1. WCrCo6 [P4/mmm]: ML-r²SCAN plasma frequency ωp 3.69 eV
2. Zr3ScTa3In7N17 [Ama2]: ML-r²SCAN predicted band gap 1.21 eV
3. ordered Mg0.5Cd0.5As2 [P21/c], substitutional Si on the As site, in the growth limit that most favours this defect: ML-r²SCAN with HSE06 band edges (remark: further charges may be stable) E_form (EF at midgap) 1.27 eV
4. rock salt-structured NaCl (110)–Pd (111) interface: ML-r²SCAN+rVV10 (remark: this method failed a lab check) work of separation (WoS) 0.70 J/m2
5. interface of β-Al0.75Ga1.25O3 with β-Al1.25In0.5Ga0.25O3, strained to β-Al1.25Ga0.75O3 (001): an ML model of a dielectric-dependent hybrid + SOC (remark: this method failed a lab check) CBM of β-Al1.25In0.5Ga0.25O3 relative to β-Al0.75Ga1.25O3 -0.35 eV
6. ZrNbN2 [P4/nmm]: ML-r²SCAN, quasi-harmonic to first order mean linear thermal expansion coefficient at 300 K from r2SCAN 6.8 ppm/°C
7. Al2Sn3 [R-3c], (11-20) face: ML-r²SCAN work function Φ 4.25 eV
8. indium metal [I4/mmm], Ni at infinite dilution: ML-r²SCAN solution enthalpy referenced to the pure solute element 0.95 eV
9. BaCu2Se2 (001)/InSe (0001) (P63/mmc) junction: ML-r²SCAN+rVV10 with HSE06 band edges VBM of BaCu2Se2 relative to InSe 0.82 eV
10. Sr12Bi7Pt5 [Fmmm], (113) face: ML-r²SCAN+rVV10 work function Φ 3.25 eV
11. melt-quenched amorphous Te0.52Ge0.24S0.24: ML-r²SCAN with HSE06's shift (remark: a learned potential made the glass; this method failed a lab check) predicted Eg (Tauc) 0.80 eV
12. CsLa3CCl6 [P-1]: ML-r²SCAN+rVV10 effective mass of holes 3.8 m_0